Machine-learning estimates, not calculations

When the Vac_Y–P_Y pair in cubic yttria is calculated with estimated HSE06, the binding energy (positive if they attract) (P_Y(0) + v_Y(-3) → P_Y–v_Y(-3)) is 0.7 eV.
We ran ML-estimated HSE06 on the S_Se–Be_W pair in 2H-tungsten diselenide and found that its binding energy (positive if they attract) (Be_W(-3) + S_Se(0) → Be_W–S_Se(-3)) is 0.09 eV.
We ran ML-estimated HSE06 on vanadium at an interstitial site complexed with silicon on the aluminum site in aluminum nitride and found that its binding energy (positive if they attract) (Si_Al(+1) + vanadium_i(+2) → Si_Al–vanadium_i(+3)) is -1.08 eV.
When the Niᵢ–Gaᵢ pair in monoclinic gallium(III) oxide is calculated with ML-HSE06, the binding energy (positive if they attract) (Ga_i(+1) + Ni_i(0) → Ga_i–Ni_i(+1)) is 0.42 eV.
When the Fᵢ–Coᵢ pair in silicon is calculated with estimated HSE06, the binding energy (positive if they attract) (between neutral defects) is 1.57 eV.
When Be on Al's site next to P on Al's site in theta-Al2O3 [C2/m] is calculated with estimated HSE06, the binding energy (positive if they attract) (between neutral defects) is 3.7 eV.
We ran estimated HSE06 on the Se_N–La_Si pair in β-silicon nitride and found that its binding energy (positive if they attract) (La_Si(-1) + Se_N(+1) → La_Si–Se_N(0)) is 0.93 eV.
We ran surrogate HSE06 on the Y_Zn–Ga_Zn pair in zinc(II) oxide and found that its binding energy (positive if they attract) (Ga_Zn(+1) + Y_Zn(+1) → Ga_Zn–Y_Zn(+2)) is -0.43 eV.
When Ag on Zr's site next to Y on Zr's site in monoclinic ZrO2 [P21/c] is calculated with ML-HSE06, the binding energy (positive if they attract) (Ag_Zr(-3) + Y_Zr(-1) → Ag_Zr–Y_Zr(-4)) is -0.4 eV.
When the Zn_Ge–Mg_Ge pair in germanium is calculated with ML-estimated HSE06, the binding energy (positive if they attract) (between neutral defects) is -0.1 eV.
We ran ML-estimated HSE06 on the Zr_Sn–Nb_Sn pair in cassiterite (stannic oxide) and found that its binding energy (positive if they attract) (Nb_Sn(+1) + Zr_Sn(0) → Nb_Sn–Zr_Sn(+1)) is 0.17 eV.
We ran surrogate HSE06 on the Znᵢ–Sc_In pair in monoclinic IGZO [P2/m, #10] (modeled as an ordered alloy) and found that its binding energy (positive if they attract) (Sc_In(0) + Zn_i(+2) → Sc_In–Zn_i(+2)) is 0.39 eV.
When the I_O–C_Si pair in α-quartz silicon dioxide [P3₂21, #154] is calculated with estimated HSE06, the binding energy (positive if they attract) (C_Si(0) + I_O(0) → C_Si–I_O(0)) is 1.97 eV.
When the Mg_Be–C_O pair in α-beryllia is calculated with surrogate HSE06, the binding energy (positive if they attract) (Fermi level at mid-gap) is 0.51 eV.
We ran ML-predicted HSE06 on Be on Si's site next to In on Si's site in zinc-blende SiGe [F-43m] (an ordered alloy) and found that its binding energy (positive if they attract) (Fermi level at the valence band's top) is 0.04 eV.
We ran estimated HSE06 on the Mn_Sc–Al_Sc pair in cubic scandia and found that its binding energy (positive if they attract) (Al_Sc(0) + Mn_Sc(0) → Al_Sc–Mn_Sc(0)) is 0.18 eV.
When the Mnᵢ–Re_Mo pair in 2H-molybdenum disulphide [P6₃/mmc, #194] is calculated with surrogate HSE06, the binding energy (positive if they attract) (Fermi level at the valence band's top) is -0.82 eV.
We ran ML-estimated HSE06 on the In_Si–As_Hf pair in hafnon (hafnium orthosilicate) and found that its binding energy (positive if they attract) (between neutral defects) is 4.15 eV.
We ran estimated HSE06 on interstitial C next to interstitial Fe in monoclinic HfO2 [P21/c] and found that its binding energy (positive if they attract) (C_i(+1) + Fe_i(+1) → C_i–Fe_i(+2)) is 0.52 eV.
When C on O's site next to interstitial Co in rutile GeO2 [P42/mnm] is calculated with estimated HSE06, the binding energy (positive if they attract) (C_O(-2) + Co_i(+1) → C_O–Co_i(-1)) is 1.74 eV.
When the Beᵢ–Na_Zn pair in zinc telluride is calculated with ML-estimated HSE06, the binding energy (positive if they attract) (Na_Zn(-1) + Be_i(0) → Na_Zn–Be_i(-1)) is 0.22 eV.
We ran ML-estimated HSE06 on Y on Hf's site next to interstitial Be in HfZrO4 [Pc] (an ordered alloy) and found that its binding energy (positive if they attract) (Y_Hf(0) + Be_i(+2) → Y_Hf–Be_i(+2)) is 0.23 eV.
We ran ML-HSE06 on the Fᵢ–As_C pair in 4H-silicon carbide [P6₃mc, #186] and found that its binding energy (positive if they attract) (between neutral defects) is 3.78 eV.
We ran estimated HSE06 on the Liᵢ–Ge_B pair in h-boron nitride [P6₃/mmc, #194] and found that its binding energy (positive if they attract) (Ge_B(-1) + Li_i(-1) → Ge_B–Li_i(-2)) is 1.42 eV.